Estimated by a model fitted to DFT

cubic NiSi2(111)/trigonal Ti6O(0001) was studied in estimated r2SCAN+rVV10, where its W_sep equals 3.92 J/m2.
Within estimated r2SCAN+rVV10, tetragonal Co2B(110)/cubic Au(100) is found to have a W_sep of 3.46 J/m2.
Within estimated r2SCAN+rVV10, hexagonal La(0001)/trigonal Li2CeP2(0001) (remark: this method failed a lab check: work of separation) is found to have a W_sep of 1.59 J/m2.
Fm-3m LaH2(111) on Pm-3n V3Sb(111) was studied in estimated r2SCAN+rVV10, where its W_sep equals 2.48 J/m2.